Formula & Symmetry & System & Theory & Result \\
\hline
NaNpSbO6 & P312 & (2-1-11) surface, from the bulk band edges & ML-r2SCAN+U & ionization energy 7.23 eV \\
CaIr5Ge2 & Immm & - & ML-r2SCAN & unscreened plasma frequency 3.83 eV \\